Estimated by a model fitted to DFT

* m-HfO2, Cu_i interstitial next to interstitial O: surrogate HSE06 binding energy (Fermi level at the host's own trapped hole's level) -1.27 eV